Machine-learning estimates (not simulated directly).

| formula | symmetry | method | CB spin-splitting coefficient α [eV Å] |
|---|---|---|---|
| monoclinic K2MnZr2S6 | C2/m, #12 | ML-r2SCAN with spin–orbit coupling | 0.000 |
| monoclinic La2AsH3 | C2/m, #12 | ML-r2SCAN with spin–orbit coupling | 0.000 |
| Li5CoCl8 | Cmmm | ML-r2SCAN with spin–orbit coupling | 0.000 |
| K3AlIn2Te9O24 | P-1 | ML-r2SCAN with spin–orbit coupling | 0.000 |